Machine-learning estimates, not calculations

1. beta-Ga2O3 (C2/m), Cl interstitial adjacent to a Be dopant on a Ga site (Cl_i–Be_Ga): ML-estimated hybrid DFT (HSE06) binding energy of the complex for E_F = E_v + E_g/2 (energy cost of separating the pair) 1.45 eV
2. monoclinic ZrO2 (P21/c), Li on Zr's site next to interstitial Na: estimated hybrid DFT (HSE06) binding energy of the complex for E_F = E_v + E_g/2 (energy cost of separating the pair) 1.72 eV